Values estimated by a neural network:

ML-r2SCAN run on Ca₅MnO₆ in C2/m, temperature: 300 K finished: monoisotopic lattice thermal conductivity = 5.6 W/(m K)
ML-r2SCAN run on Li₂Se₃Si in P2₁3, temperature: 300 K finished: monoisotopic lattice thermal conductivity = 1.22 W/(m K)
ML-r2SCAN+rVV10 run on Au₂BaNi₂Rh₂S₇ in C2/c finished: r2SCAN-BTE orientationally averaged lattice thermal conductivity at room temperature in the isotopically pure limit = 2.37 W/(m K)
ML-r2SCAN run on As₉GaIn₇Li₂Na in P6₃/mmc, temperature: 300 K finished: monoisotopic lattice thermal conductivity = 1.89 W/(m K)
ML-r2SCAN run on CdNi₂O₄ in I4₁/a, temperature: 300 K finished: monoisotopic lattice thermal conductivity = 10.1 W/(m K)
ML-r2SCAN+rVV10 run on Ba₆O₅Te in C2/m, temperature: 300 K finished: monoisotopic lattice thermal conductivity = 1.48 W/(m K)
ML-r2SCAN run on Ca₂O₃Zn in P3̄m1 finished: r2SCAN-BTE orientationally averaged lattice thermal conductivity at room temperature in the isotopically pure limit = 3.13 W/(m K)
ML-r2SCAN+U run on BiO₂SSb in C2/m, temperature: 300 K finished: monoisotopic lattice thermal conductivity = 1.95 W/(m K)